Formula, Space group, System, Method, Remark, Result
MgCd7O8, "Cm, No. 8", O vacancy, "an ML model of the study of a defect (r²SCAN, against HSE06's band edges)", further charges may be stable, "defect formation energy for a midgap Fermi level, minimized over the allowed atomic chemical potentials -0.79 eV"
Sc2CrRuO8, "Cmmm, No. 65", -, ML-HSE06, -, predicted band gap 1.03 eV
ScAgAu3, Cm, (010) surface, ML-PBEsol, -, work function 4.52 eV
GaAs0.5Sb0.5/In0.25Ga0.75As on In0.4375Al0.5625P(001), -, -, ML-HSE06+SOC, this method failed a lab check, valence band lineup (first layer measured from the second layer) 0.54 eV
Cr, "Im-3m, No. 229", isolated Se solute atom, ML-r2SCAN, -, solution energy relative to the elemental solute 1.61 eV
LuPd3C, "Pm-3m, No. 221", -, ML-r²SCAN+rVV10, -, G 43.9 GPa
Co5NiPt6(001) slab, "Immm, No. 71", -, ML-RPBE, -, DFT (RPBE) adsorption energy for O* 0.78 eV
Hf5W5O14, Ama2, -, ML-r²SCAN+U, -, hole effective mass 2.22 m_e
LuCoB2, Pnma, -, ML-r2SCAN, -, bulk modulus B 182 GPa
Ge covered by a-Sc0.8In0.2O1.5, -, -, ML-r²SCAN with hybrid band edges, a learned potential made the glass; this method failed a lab check, conduction band lineup (insulator measured from the semiconductor) 1.90 eV
Mo2Se3, "P4/mmm, No. 123", "Mo–Se antisite pair, charge: 0", ML-r2SCAN, -, swap energy ΔE_swap for two nearby atoms 5.31 eV
Cmcm Sr2Ta2O7(010) on I4/mmm Rb2HgO2(101), -, -, ML-r²SCAN+rVV10 with HSE06 band edges, -, valence band lineup (film measured from the substrate) -1.77 eV